Machine-learning estimates, not calculations

crystal, space group, case, theory, remark, result
4H-SiC, P63mc, B on C's site next to S on Si's site, surrogate HSE, shallow levels aren't counted, (+1/0) donor level below the conduction band 0.57 eV
β-Ga2O3, -, "vacancy-mediated As diffusion on the Ga sublattice, q=-3", ML-estimated r²SCAN, -, migration barrier 2.67 eV
C, Fd-3m, "I migration by the vacancy mechanism, diamond-cubic, on C's site, paired with a vacancy of C, charge +1", ML-estimated r²SCAN, -, migration barrier 10.46 eV
β-Si3N4, -, pair made of the vanadium interstitial and a substitutional Sc impurity at the Si site, ML-estimated HSE, -, "Eb (EF at the VBM, energy cost of separating the pair) 1.23 eV"
o-HfO2, Pca2_1, W-B pair (W_{Hf}–B_{Hf}), ML-predicted HSE, shallow levels aren't counted, (-2/-3) triple acceptor level above the valence band 5.17 eV
B4 ZnO, -, Cd-Br pair (Cd_{Zn}–Br_{O}), ML-HSE, -, "Eb (EF at the VBM, energy cost of separating the pair) -0.3 eV"
alpha-Al2O3, R-3c, Zn-Te pair (Zn_{Al}–Te_{O}), ML-HSE, shallow levels aren't counted, (+3/+2) triple donor level above the valence band 1.16 eV
2H-AlN, -, Sb-As pair (Sb_{Al}–As_{N}), ML-estimated HSE, -, "Eb ((As_{N}-Sb_{Al})•• from As_{N}× + Sb_{Al}••, energy cost of separating the pair) 0.51 eV"
anatase TiO2, -, N-Zr pair (N_{i}–Zr_{Ti}), ML-HSE, -, "Eb (neutral defects, energy cost of separating the pair) 0.04 eV"
GaP, F-43m, "W migration by the vacancy mechanism, zinc-blende, on Ga's site, paired with a vacancy of Ga, charge 0", ML-estimated r²SCAN, -, migration barrier 2.36 eV
wurtzite GaN, P6_3mc, Mn-C pair (Mn_{i}–C_{N}), ML-HSE, shallow levels aren't counted, (+1/0) donor level above the valence band 2.27 eV
zinc-blende ZnS, F-43m, Zr on Zn's site next to interstitial Cl, estimated HSE, -, "Eb (neutral defects, energy cost of separating the pair) 2.11 eV"
bixbyite In2O3, Ia-3, Cl-C pair (Cl_{O}–C_{O}), estimated HSE, shallow levels aren't counted, (+3/+1) transition level above the valence band 2.39 eV
quartz-type GeO2, -, Mg-B pair (Mg_{Ge}–B_{Ge}), ML-HSE, shallow levels aren't counted, (+1/0) donor level above the valence band 0.94 eV
InGaZnO4, P2/m, "W-F pair (W_{In}–F_{O}), compositionally ordered alloy", ML-estimated HSE, -, "Eb ((F_{O}-W_{In})•••• from F_{O}• + W_{In}•••, energy cost of separating the pair) -0.91 eV"
rhombohedral perovskite LaAlO3, -, Ti-Ca pair (Ti_{La}–Ca_{La}), ML-estimated HSE, shallow levels aren't counted, (0/-1) acceptor level above the valence band 3.35 eV